Within ML-DFT (r2SCAN), the (01-12) surface of Ni3VO5 (space group R-3m) is found to have a surface energy σ of 1.13 J m-2.
Within ML-r²SCAN+rVV10, cubic ScB₁₂(100) grown on trigonal Mg₄Ta₂O₉(0001) (remark: this method failed a lab check) is found to have a work of separation of 1.39 J m-2.